A fitted model's guesses (not calculations).

Q: What does ML-r2SCAN give for Zn3Ir7 (C2/m)?
A: The interband part of Im ε(ω) at a photon energy of 3 eV is 17.9.

Task: estimate the ML-r2SCAN result for LaSc3Sb4 (Cmmm).
Answer: interband part of Im ε(ω) at a photon energy of 3 eV 13.6

Task: estimate the ML-r2SCAN result for Ga8Co9Pd4 (Cm).
Answer: interband part of Im ε(ω) at a photon energy of 3 eV 11.9

Q: What does ML-r2SCAN give for Ca5Ga4Al (P4/mmm)?
A: The interband part of Im ε(ω) at a photon energy of 3 eV is 8.2.

Q: What does ML-r2SCAN give for Nb5Mo4Rh (P4/mmm)?
A: The interband part of Im ε(ω) at a photon energy of 3 eV is 19.8.

Task: estimate the ML-r2SCAN result for Mg2CoSnC (P4/mmm).
Answer: interband part of Im ε(ω) at a photon energy of 3 eV 12.3

Q: What does ML-r2SCAN give for Hf2SnAs (P4/mmm)?
A: The interband part of Im ε(ω) at a photon energy of 3 eV is 15.1.

Q: What does ML-r2SCAN give for Zr2Al2In33WAu (C2)?
A: The interband part of Im ε(ω) at a photon energy of 3 eV is 12.6.